Predictions of a model fitted to DFT for known or invented materials (not first-principles results):

[an ML model of the study of adsorption in HSE06+D4 (starting from r²SCAN's structures)] Ac2O6PdZn (#148), (0001) surface plane: E_ads of CO (HSE06+D4) = -1.09 eV
[ML-RPBE] NdCoNi5As4S2 (C2/m), (001) surface: DFT (RPBE) adsorption energy for Cl* = -1.05 eV
[an ML model of the study of adsorption in HSE06 (starting from r²SCAN's structures)] NiS4Ti2 (#12), (101) surface plane: DFT-HSE06 adsorption energy of atomic oxygen = 1.06 eV
[ML-RPBE] Cs2Pd2Pt2P3 (I-4m2), (114) surface: DFT (RPBE) adsorption energy for H* = -0.19 eV
[ML-RPBE] La2LiTi2 (#71), (001) surface plane: DFT (RPBE) adsorption energy for N* = -2.40 eV
[an ML model of the study of adsorption in HSE06+D4 (starting from r²SCAN's structures)] ordered PtAs0.25Sb0.75 (#166), (0001) surface plane: E_ads of OH (HSE06+D4) = 0.51 eV
[ML-RPBE] CoCu7Se4Te3 (#38), (010) surface plane: ΔE_ads(OH) at the RPBE level = 0.84 eV
[ML-BEEF-vdW, on RPBE's structures] Cr2Si3W3 (#8), (010) surface plane: BEEF-vdW adsorption energy of OH = -1.14 eV
[an ML model of the study of adsorption in HSE06 (starting from r²SCAN's structures)] CrO3Sc (#12), (100) surface plane: ΔE_ads(NH3) at the HSE06 level = -0.88 eV
[an ML model of the study of adsorption in HSE06 (starting from r²SCAN's structures)] B8Br2IIr6Ni2 (#38), (100) surface plane: DFT-HSE06 adsorption energy of atomic oxygen = 1.78 eV
[an ML model of the study of adsorption in HSE06+D4 (starting from r²SCAN's structures)] Cr2Ga3K2O11Ta (#160), (11-20) surface plane: energy change on hydrogen adsorption using the HSE06 hybrid functional with Grimme's D4 dispersion = -0.69 eV
[an ML model of the study of adsorption in HSE06 (starting from r²SCAN's structures)] NbSe2Ti (#123), (102) surface plane: DFT-HSE06 adsorption energy of atomic hydrogen = -0.53 eV
[ML-RPBE] BaPdGa2Ge (I4mm), (110) surface: DFT (RPBE) adsorption energy for O* = -0.73 eV
[ML-RPBE] AgGa3 (#194), (0001) surface plane: DFT (RPBE) adsorption energy for N* = 0.94 eV
[ML-r²SCAN] Li4MgAl3 (P6/mmm), (10-11) surface: DFT-r2SCAN H2O adsorption energy = -0.74 eV
[an ML model of the study of adsorption in HSE06+D4 (starting from r²SCAN+rVV10's structures)] RbRhV2O7 (P21/c), (110) surface: energy change on hydrogen adsorption using the HSE06 hybrid functional with Grimme's D4 dispersion = -1.30 eV